Estimates for ideal, clean interfaces

| Compound | Method | Remark | Work of separation [J/m²] |
|---|---|---|---|
| Li (111) [Im-3m]/Ta (110) [Im-3m] stack | ML-predicted r2SCAN+rVV10 | - | 2.05 |
| P21212 Pd7Se4(110) on Pmmn Cu3Sn(001) | ML-predicted r2SCAN+rVV10 | - | 2.1 |
| CaAg (111) [Cmcm]/Ni$_{3}$C (11-23) [R-3c] stack | ML-predicted r2SCAN+rVV10 | - | 2.7 |
| Pna21 CdP2(100) on I-42m Cu2CdSnTe4(101) | ML-predicted r2SCAN+rVV10 | - | 0.76 |
| C2/m BiS2(10-1) on Pnma LaAsTe(101) | ML-predicted r2SCAN+rVV10 | - | 1.41 |
| FePt (001) [P4/mmm]/Zr$_{5}$Ge$_{3}$ (10-10) [P6$_{3}$/mcm] stack | ML-predicted r2SCAN+rVV10 | - | 4.54 |
| UO$_{3}$ (110) [Pm-3m]/Ag$_{2}$SO$_{4}$ (011) [Fddd] stack | ML-predicted r2SCAN+rVV10 | - | 0.97 |
| F-43m GaAs(100) on P-4m2 Si3Ge(210) [diamond structure (310)] | ML-predicted r2SCAN+rVV10 | - | 1.95 |
| P42/mnm FeF2(001) on P42/mnm SnO2(100) | ML-predicted r2SCAN+rVV10 | - | 1.18 |
| PdTe (0001) [P6$_{3}$/mmc]/YNi$_{2}$ (100) [Fd-3m] stack | ML-predicted r2SCAN+rVV10 | - | 3.64 |
| Ce (111) on a Ta$_{2}$O$_{5}$ (111) (B-type pentoxide type) substrate | ML-predicted r2SCAN+rVV10 | this method failed a lab check: a work of adhesion's change between two substrates | 2.14 |
| Cu(111) on Mg-ended MgB2(0001) (aluminium diboride structure) | ML-predicted r2SCAN+rVV10 | this method has passed no lab check, and failed one on pairs that react | 2.82 |
| Sc$_{5}$Si$_{3}$ (10-10) [P6$_{3}$/mcm]/Zr$_{2}$InN (0001) [P6$_{3}$/mmc] stack | ML-predicted r2SCAN+rVV10 | - | 3.49 |
| Ru (0001) [P6$_{3}$/mmc]/Cu$_{2}$CdGeTe$_{4}$ (103) [I-42m] stack | ML-predicted r2SCAN+rVV10 | this method failed a lab check: work of separation | 2.45 |
| Rh (110) [Fm-3m]/SrTiO$_{3}$ (110) [Pm-3m] stack | ML-predicted r2SCAN+rVV10 | this method failed a lab check: work of separation | 1.66 |
| HfPdSn (110) [F-43m]/PbSe (110) [Fm-3m] stack | ML-predicted r2SCAN+rVV10 | - | 1.96 |
| P4/mmm BaNb4O6(001) on Fd-3m Ti2C(100) | ML-predicted r2SCAN+rVV10 | - | 3.62 |
| Ti(0001) on MgWO4(−111) (wolframite structure) | ML-predicted r2SCAN+rVV10 | this method failed a lab check: a work of adhesion's change between two substrates | 3.53 |
| Ir$_{2}$Si (001) [Pnma]/Be (0001) [P6$_{3}$/mmc] stack | ML-predicted r2SCAN+rVV10 | - | 3.79 |
| AgAlSe$_{2}$ (110) [I-42d]/MgBe$_{2}$N$_{2}$ (10-11) [P-3m1] stack | ML-predicted r2SCAN+rVV10 | - | 0.46 |
| CuSbS$_{2}$ (001) [Pnma]/Ba$_{2}$ZnN$_{2}$ (001) [I4/mmm] stack | ML-predicted r2SCAN+rVV10 | - | 0.9 |
| Co (0001) on a MoO$_{3}$ (100) (molybdite type) substrate | ML-predicted r2SCAN+rVV10 | this method failed a lab check: a work of adhesion's change between two substrates | 1.35 |
| TaSi$_{2}$ (0001) [P6$_{4}$22]/LaCuOS (102) [P4/nmm] stack | ML-predicted r2SCAN+rVV10 | this method failed a lab check: work of separation | 1.68 |
| C2/m CoGe(001) on Fm-3m CsF(100) | ML-predicted r2SCAN+rVV10 | this method failed a lab check: work of separation | 0.82 |